Machine-learning estimates, not calculations

crystal	space group	case	functional	remark	result
2H-WSe2	P63/mmc	interstitial H and the In_W substitutional defect on neighbouring sites	ML-predicted HSE06	shallow levels aren't counted	ε(0/-1) measured down from the conduction band edge 1.24 eV
SiC	-	0 state of interstitial Cu, 3C	ML-r2SCAN	-	energy barrier for diffusion (excluding formation) 1.41 eV
silicon	-	Zn on Si's site next to interstitial Na	ML-predicted HSE06	-	binding energy (positive if they attract) (Fermi level at the valence band's top) 0.43 eV
HfSiO4	I41/amd	Cl in interstitial configuration carrying total charge +3, zircon-type	surrogate HSE06	-	kinetic barrier to long-range diffusion 1.29 eV
zinc-blende GaP	-	Mg substituting for Ga paired with the P vacancy	surrogate HSE06	-	binding energy with pair and constituents neutral 2.3 eV
wurtzite AlN	-	complex of Ti at an Al site and a Cl atom at an interstitial site	estimated HSE06	-	binding energy (positive if they attract) (between neutral defects) 1.77 eV
alpha-GaN	-	interstitial C atom next to C substituting for Ga	ML-predicted HSE06	shallow levels aren't counted	location of ε(+3/+2) above the valence band edge 1.04 eV
CdTe	F-43m	N_Te with a neighbouring V_Te carrying total charge -1, zinc-blende	ML-estimated HSE06	-	activation energy for migration 1.91 eV
Y2O3	Ia-3	+1 state of the F interstitial, bixbyite	estimated HSE06	-	migration barrier 2.62 eV
Al2O3	R-3c	Nb_Al + V_Al complex [-1], corundum	ML-predicted r2SCAN	-	rate-limiting migration barrier 2.76 eV
beta-Ga2O3	C2/m	fluorine replacing an oxygen atom paired with a niobium atom occupying a gallium site	surrogate HSE06	shallow levels aren't counted	energy of the +2/+1 transition above the valence band top 3.03 eV
zinc-blende GaAs	-	complex of Mo at a Ga site and substitutional Sn on the Ga sublattice	surrogate HSE06	shallow levels aren't counted	ε(+1/0) − E_V 0.91 eV
zircon, ZrSiO4	-	complex of Ga on the Si site and Na in place of one Zr atom	ML-predicted HSE06	-	energy released by the reaction Ga_Si(0) + Na_Zr(0) → Ga_Si–Na_Zr(0) 0.64 eV
SnO	P4/nmm	La_i(+3), tetragonal	estimated r2SCAN	-	migration barrier 1.06 eV
zinc-blende SiGe	-	Mn_Si-F_i pair, an ordered alloy	estimated HSE06	-	binding energy (positive if they attract) (Mn_Si(0) + F_i(+1) → Mn_Si–F_i(+1)) 0.48 eV
bixbyite In2O3	-	complex of Be at an In site and Zr substituting for In	ML-HSE06	-	association energy for Be_In(-1) + Zr_In(+1) → Be_In–Zr_In(0) 0.52 eV